## ScSn2 on BeTe(110)
ML-r2SCAN meta-GGA results
interface energy: 0.0 J/m²

## amorphous Si52Mg48 oxynitride with 12% N
ML-r2SCAN meta-GGA results
remark: a learned potential made the glass
predicted gap with tail states: 3.6 eV

## glassy Se-Ge-As (34 at.% Ge and 22 at.% As, balance Se)
ML-r²SCAN with HSE06's shift results
remark: a learned potential made the glass; this method failed a lab check
predicted Tauc gap: 1.1 eV

## Sn2HgMgAs4 (I-4), substitutional Li on the Mg site
ML-r²SCAN+rVV10 with HSE06 band edges results
remark: further charges may be stable
transition level above valence band (0/-1): 0.0 eV